A fitted model's guesses for real and hypothetical materials.

With ML-r2SCAN, we obtain for Sb2CoO4 (Fddd) an energy advantage of parallel spin alignment over the best alternative arrangement of -13 meV per magnetic atom.